README: all listed values are machine-learned estimates of what the stated method would give and should not be cited as calculations or measurements. Some random noise has been added.

The short answer is that the ML-HSE06 hybrid DFT interstitial-to-cluster binding energy for the defect in Si-I made by adding an extra scandium atom between lattice sites to a vacancy with one B on neighbouring lattice sites (remark: all defects neutral) is 4.1 eV.
According to ML-HSE06 hybrid DFT, the interstitial-to-cluster binding energy for one zinc atom in an interstitial position added to a vacancy whose nearest neighbours include three B in Si (remark: all defects neutral) equals about 4.3 eV.
The binding energy Eb (isolated defects minus complex) for neutral pair from neutral constituents obtained with ML-HSE06 hybrid DFT for Ti(Si)-Cu(Si) in Si-I is 1.2 eV.
For reference, the ML-HSE06 hybrid DFT cumulative binding energy for the Sb2AlV complex in Si (silicon) (remark: all defects neutral) is about 4.82 eV.
For the binding energy (positive if they attract) (between neutral defects) of interstitial Fe next to interstitial S in zinc-blende SiGe (F-43m, an ordered alloy), ML-HSE06 hybrid DFT yields 1.38 eV.
The ML-HSE06 hybrid DFT value of the pair binding energy for neutral defects (positive means attraction) for the aluminum-ruthenium pair (Al_Si–Ru_i) in diamond cubic silicon is 1.3 eV.
For the complex formed by an interstitial chromium atom and an interstitial chlorine atom (Cr_i–Cl_i) in diamond-cubic Ge, the ML-HSE06 hybrid DFT binding energy of the complex for neutral pair from neutral constituents (positive = bound) is about 0.6 eV.
For the pair binding energy (positive if bound) for neutral pair from neutral constituents for a defect pair of a substitutional Ag atom and a substitutional Mn atom in silicon (Si), the ML-HSE06 hybrid DFT value is about 0.4 eV.
ML-HSE06 hybrid DFT E_bind for neutral defects (positive = bound) for a Ge monovacancy paired with a La substitutional on Ge in zincblende Si0.5Ge0.5 (an ordered alloy): about 3.1 eV.
The predicted binding energy (positive if they attract) (between neutral defects) for tungsten in an interstitial position adjacent to a substitutional copper impurity in Ge, using ML-HSE06 hybrid DFT, is 2.0 eV.
